Estimates for ideal, clean interfaces

P4/mmm Ba2Nb5O9(001) on Fm-3m SrF2(111)
functional: ML-r²SCAN+rVV10
remark: this method failed a lab check: work of separation
work of separation (WoS): 0.7 J m⁻²

P4/nmm InBi(001) on P63/mmc Co(10-10)
functional: ML-r²SCAN+rVV10
work of separation (WoS): 1.8 J m⁻²

tetragonal Bi2O2Te (103)/monoclinic BaBiO3 (10-1) interface
functional: ML-r²SCAN+rVV10
work of separation (WoS): 1.1 J m⁻²

NaF (001) with a Pt (001) overlayer
functional: ML-r²SCAN+rVV10
remark: this method failed a lab check: a work of adhesion's change between two substrates
interfacial cleavage energy: 0.5 J m⁻²

tetragonal W2B (101)/A15 Nb3Au (111) interface
functional: ML-r²SCAN+rVV10
work of separation (WoS): 5.3 J m⁻²

pyrite-type PdSb2 (111)/rhombohedral Sr3P2O8 (0001) interface
functional: ML-r²SCAN+rVV10
remark: this method failed a lab check: work of separation
work of separation (WoS): 0.7 J m⁻²

YF3 (001) with a Mg (0001) overlayer
functional: ML-r²SCAN+rVV10
remark: this method failed a lab check: a work of adhesion's change between two substrates
interfacial cleavage energy: 0.7 J m⁻²

hexagonal MoTe2 (0001)/hexagonal AlN (0001)B interface
functional: ML-r²SCAN+rVV10
work of separation (WoS): 0.5 J m⁻²